Machine-learning estimates for materials that may not exist:

Calculations on the GaN (0001)–WP2 interface with ML-r2SCAN yield an interfacial energy γ of 1.97 J/m^2.
Calculations on Pt3In on Ge(001) with ML-r2SCAN yield an interfacial energy γ of -0.21 J/m^2.